Machine-learning estimates, not calculations

| compound | theory | remark | work of separation [J/m²] |
|---|---|---|---|
| KNdS2 (0001) with a BaMg2P2 (0001) overlayer | ML-predicted r2SCAN+rVV10 | - | 0.37 |
| Cu (001) on X2 oxyorthosilicate-structured Y2SiO5 (001) | ML-predicted r2SCAN+rVV10 | this method failed a lab check: a work of adhesion's change between two substrates | 1.03 |
| Sn (100) on rock salt-structured BaO (110) | ML-predicted r2SCAN+rVV10 | this method failed a lab check: a work of adhesion's change between two substrates | 1.02 |
| Gd2BiO2 (001) with a FeCo (110) overlayer | ML-predicted r2SCAN+rVV10 | - | 2.93 |